Neural-network predictions for known or invented materials (not first-principles results).

When a dilute Se impurity in fcc Au is calculated with ML-r2SCAN, the ΔH_sol (elemental solute reference) is 1.04 eV.